Values estimated by a neural network (not first-principles results)

ML-r2SCAN run on CrAl on amorphous SiO2 (remark: a learned potential made the glass; this method failed a lab check) finished: metal gate effective work function = 3.93 eV